Properties predicted by machine learning for possibly hypothetical materials (not simulated directly).

compound  theory  n-type Schottky barrier height [eV]
Cd(0001)–rock salt-structured MgO(001) interface  ML-r²SCAN+rVV10 with HSE06 band edges  3.58
Cu(111)–antifluorite-structured Na2O(111) interface  ML-r²SCAN+rVV10 with HSE06 band edges  2.56
Co(0001)–pseudobrookite-structured Ta3N5(110) interface  ML-r²SCAN+rVV10 with HSE06 band edges  0.41
Ir(111) on BaSO4(100) (baryte structure)  ML-r²SCAN+rVV10 with HSE06 band edges  3.94
Ti(0001)–rock salt-structured NaF(110) interface  ML-r²SCAN+rVV10 with HSE06 band edges  1.56
Pd(001)–bismite-structured Bi2O3(−101) interface  ML-r²SCAN+rVV10 with HSE06 band edges  1.87
W(110)–litharge-structured SnO(001) interface  ML-r²SCAN+rVV10 with HSE06 band edges  -0.08
CuPd(110)–fluorite-structured CaF2(110) interface  ML-r²SCAN+rVV10 with HSE06 band edges  4.78
Pb(111)–rock salt-structured LiCl(001) interface  ML-r²SCAN+rVV10 with HSE06 band edges  3.66
Pt(111)–wolframite-structured ZnWO4(010) interface  ML-r²SCAN+rVV10 with HSE06 band edges  1.29
Mo(110)–fluorite-structured CaF2(110) interface  ML-r²SCAN+rVV10 with HSE06 band edges  3.45
Pt3Sn(111) on Ga2O3(100) (β-gallia structure)  ML-r²SCAN+rVV10 with HSE06 band edges  1.05
Ca(111)–rhombohedral perovskite-structured LaAlO3(10−10) interface  ML-r²SCAN+rVV10 with HSE06 band edges  0.84
TiAl(101)–orthorhombic perovskite-structured LaScO3(010) interface  ML-r²SCAN+rVV10 with HSE06 band edges  2.10
Pt3Sn(111) on YF3(111) (β-YF3 structure)  ML-r²SCAN+rVV10 with HSE06 band edges  4.79
Os(0001)–orthorhombic perovskite-structured CaTiO3(100) interface  ML-r²SCAN+rVV10 with HSE06 band edges  0.33
Ni(001) on TiO2-ended BaTiO3(001) (cubic perovskite structure)  ML-r²SCAN+rVV10 with HSE06 band edges  0.14
Pb(111)–fluorite-structured ThO2(111) interface  ML-r²SCAN+rVV10 with HSE06 band edges  2.51
NiAl(110)–ilmenite-structured MgTiO3(10−14) interface  ML-r²SCAN+rVV10 with HSE06 band edges  1.00
Li(110) on ZnWO4(010) (wolframite structure)  ML-r²SCAN+rVV10 with HSE06 band edges  0.34
Bi(0001) on Ta2O5(111) (B-type pentoxide structure)  ML-r²SCAN+rVV10 with HSE06 band edges  1.08
CoAl(110)–scheelite-structured SrMoO4(112) interface  ML-r²SCAN+rVV10 with HSE06 band edges  0.90
CuPd(110) on ZrO2-ended BaZrO3(001) (cubic perovskite structure)  ML-r²SCAN+rVV10 with HSE06 band edges  2.08
Ti(0001) on Ca-ended CaSnO3(010) (orthorhombic perovskite structure)  ML-r²SCAN+rVV10 with HSE06 band edges  -0.02
Pd(001)–rock salt-structured LiCl(001) interface  ML-r²SCAN+rVV10 with HSE06 band edges  4.10
Cd(0001)–orthorhombic perovskite-structured SrSnO3(001) interface  ML-r²SCAN+rVV10 with HSE06 band edges  0.23
Zn(0001)–zircon-structured ScPO4(100) interface  ML-r²SCAN+rVV10 with HSE06 band edges  1.70
W(110)–bismite-structured Bi2O3(010) interface  ML-r²SCAN+rVV10 with HSE06 band edges  1.04
Ni(111)–K2NiF4-structured Sr2TiO4(001) interface  ML-r²SCAN+rVV10 with HSE06 band edges  0.77
Au(001)–scheelite-structured CaMoO4(112) interface  ML-r²SCAN+rVV10 with HSE06 band edges  1.25
Al(001)–thortveitite-structured Y2Si2O7(110) interface  ML-r²SCAN+rVV10 with HSE06 band edges  1.82
Pb(111)–γ-LiAlO2-structured LiAlO2(100) interface  ML-r²SCAN+rVV10 with HSE06 band edges  2.32